Estimates for ideal, clean interfaces

Task: estimate the estimated r2SCAN+rVV10 result for MnTe(0001)/Ge4As2Te7(0001).
Answer: ideal work of separation 0.35 J/m2

Task: estimate the estimated r2SCAN+rVV10 result for I4/mmm Y2BiO2(001) on P63mc ZnO(11-20) (remark: this method failed a lab check: work of separation).
Answer: ideal work of separation 2.46 J/m2

Task: estimate the estimated r2SCAN+rVV10 result for Y3Ge5(011)/PtSi(100).
Answer: ideal work of separation 2.39 J/m2

Task: estimate the estimated r2SCAN+rVV10 result for MoSi2(110)/YRh2(100).
Answer: ideal work of separation 3.56 J/m2

Task: estimate the estimated r2SCAN+rVV10 result for AlF3(11-20)/Te(10-10).
Answer: ideal work of separation 0.22 J/m2

Task: estimate the estimated r2SCAN+rVV10 result for bcc W(110)/YbPd(111).
Answer: ideal work of separation 3.45 J/m2

Q: What does estimated r2SCAN+rVV10 give for Bi(01-12)/HfSe2(0001) (remark: this method failed a lab check: work of separation)?
A: The ideal work of separation is 0.3 J/m2.

Q: What does estimated r2SCAN+rVV10 give for LaBO3(011)/MgNb2O6(100)?
A: The ideal work of separation is 2.43 J/m2.

Q: What does estimated r2SCAN+rVV10 give for ZrMo2(100)/hexagonal NbN(10-11)?
A: The ideal work of separation is 4.07 J/m2.

Q: What does estimated r2SCAN+rVV10 give for Pm-3n Mo3Si(100) on P63mc Ru7B3(10-10)?
A: The ideal work of separation is 5.51 J/m2.

Task: estimate the estimated r2SCAN+rVV10 result for Pb(111) in contact with Al2O3(100) (β-gallia structure) (remark: this method failed a lab check: a work of adhesion's change between two substrates).
Answer: ideal work of separation 0.4 J/m2

Task: estimate the estimated r2SCAN+rVV10 result for Ag(110)/TiGe2(010).
Answer: ideal work of separation 1.69 J/m2